Machine-learning estimates for materials that may not exist (not simulated directly).

CuBO2(011) surface (Pna2_1) (from the bulk band edges) was studied in ML-r2SCAN meta-GGA, where its ionization potential equals 4.79 eV. Within ML-r2SCAN meta-GGA, Mn7Ni3 (P4/mmm) is found to have a bulk elastic modulus of 117 GPa. The (100) surface of CsBGe3BrF9 (P213) was studied in ML-r2SCAN meta-GGA, where its surface energy γ equals 0.11 J m-2. Within ML-r2SCAN meta-GGA, W9B4(11-20) surface (R32) is found to have an E_vac − EF of 4.47 eV. Within ML-r²SCAN with HSE06's shift, amorphous Si0.67P0.19Ti0.14O2.1 (remark: a learned potential made the glass; this method failed a lab check) is found to have an estimated Eg (Tauc) of 4.74 eV. VGa2Bi3MoCl4O11 (P21/m) was studied in ML-r²SCAN+rVV10, where its estimated band-gap energy equals 1.78 eV. Within ML-HSE06 hybrid DFT, KFS3 (R3m) is found to have an ε∞ of 3.30. Zn8Pd7Pt(010) surface (Pnma) was studied in ML-r2SCAN meta-GGA, where its surface energy γ equals 1.39 J m-2. Within ML-r2SCAN meta-GGA, a neutral Hf vacancy in Hf4Ir3 (P6/mmm) (Hf-rich) is found to have a formation enthalpy of 2.44 eV. Within ML-r2SCAN meta-GGA, Ca2Ir2Ge2Ni (C2/m) is found to have a free-carrier plasma frequency of 3.26 eV. SnSe2 monolayer supported on Ru(10-10) was studied in ML-r²SCAN+rVV10 with HSE06 band edges (remark: this method failed a lab check), where its n-type SBH equals 0.38 eV. LaAs2P3 (P2_1/m) was studied in ML-r2SCAN meta-GGA, where its estimated band-gap energy equals 0.00 eV. amorphous Al0.38Te0.62 was studied in ML-r²SCAN with HSE06's shift (remark: a learned potential made the glass; this method failed a lab check), where its estimated Eg (Tauc) equals 1.51 eV. Within ML-r2SCAN meta-GGA, Li4Pt3Zn2 (Cccm) is found to have an electron-phonon resistivity at 300 K of 10.1 μΩ·cm. a Ta3Ti/amorphous HfO2 stack was studied in ML-r2SCAN meta-GGA (remark: a learned potential made the glass; this method failed a lab check), where its effective work function (EWF) equals 3.67 eV. amorphous Ca0.51Pb0.49O was studied in ML-r²SCAN+rVV10 (remark: a learned potential made the glass), where its Young's modulus equals 43.0 GPa. Interstitial H in MgHg3Te4 (P-43m) was studied in ML-HSE06 hybrid DFT (remark: further charges may be stable), where its (+/0) level relative to the valence band maximum equals 0.78 eV. Within ML-r2SCAN meta-GGA, LaY3NpScO10 (P-1) is found to have an effective mass (holes) of 15.0 mₑ. Within ML-r2SCAN meta-GGA, Ru3Ir (Fm-3m) is found to have an electron-phonon resistivity at 300 K of 6.7 μΩ·cm. Within ML-r²SCAN+rVV10 with HSE06 band edges, Fm-3m Au(111) on Fd-3m MgAl2O4(110) (remark: this method failed a lab check) is found to have an n-type SBH of 3.91 eV. Within ML-r2SCAN meta-GGA, the (210) surface of YPt (Pnma) is found to have an E_vac − EF of 3.42 eV. RaMg3Cd2Te3S3 (P3) was studied in ML-r2SCAN meta-GGA (remark: without LO-TO splitting), where its maximum zone-center phonon frequency (no LO-TO splitting) equals 350 cm^-1. YZn12 on Ga2AsSb(110) was studied in ML-r2SCAN meta-GGA, where its interface energy E_int equals 0.64 J m-2. Within ML-r²SCAN+rVV10, KGa3Te8Cl12 (R32) is found to have a modulus of elasticity in shear of 4.48 GPa.